Approximate values: calculated results with some random noise added.

In approximate HSE06, the binding energy (positive if they attract) (between neutral defects) associated with a defect pair of Ga replacing Al and Mg replacing Al in theta-alumina is about 0.11 eV.
Q: What is the approximate r2SCAN (Ansatz, unrelaxed, cells: 2) segregation energy from the bulk for the phosphorus dopant replacing silicon at site 8 of atomic plane 5 (coordinated by 4 Si) at the interface between silicon and amorphous Ti0.50Si0.50, wide sample 1? A: about -0.19 eV.
Result for C in place of As at the interface of In0.25Ga0.75As on GaAs(001) (0.78×10¹⁴ per cm²), approximate r2SCAN level, segregation energy (from the interior of GaAs): -0.1 eV.
Entry for a defect pair of F replacing C and Ga replacing Si in 4H-silicon carbide: approximate HSE06 metastable transition level below conduction band (+2/+1) = about 1.73 eV.
The approximate HSE06 prediction for the binding energy (positive if they attract) (between neutral defects) of Cu on Zn's site next to S on O's site in wurtzite ZnO (P63mc) (remark: Cu_Zn–S_O can rearrange into a lower defect) is about 0.30 eV.
In approximate r2SCAN+rVV10 with HSE06 band edges, the hole barrier associated with the PtGe2 (101) [Pnnm]/CdZnTe2 (001) [P-4m2] [zincblende (100)] interface (remark: this method failed a lab check: a barrier's change between two metals on one substrate) is about 0.91 eV.
